Surrogate-model predictions

With estimated r2SCAN+rVV10, we obtain for Ti3AlC(111) deposited on Tl(0001) a work of separation W_sep of 1.98 J/m2.
With estimated r2SCAN+rVV10, we obtain for a Ba(110)/Al-ended Ti2AlN(0001) (211 MAX type) stack (remark: this method has passed no lab check, and failed one on pairs that react) a work of separation W_sep of 1.51 J/m2.
With estimated r2SCAN+rVV10, we obtain for Fm-3m Mg2Ge(110) on Fd-3m Si(110) a work of separation W_sep of 1.88 J/m2.
Calculations on Sb(01-15) deposited on KInTe2(100) with estimated r2SCAN+rVV10 (remark: this method failed a lab check: work of separation) yield a work of separation W_sep of 0.22 J/m2.